ML estimates for materials that may not exist

ML-r²SCAN+D3 run on a-Ge24Sb14Se53Te9 (remark: a learned potential made the glass) finished: ΔEf = -0.15 eV per atom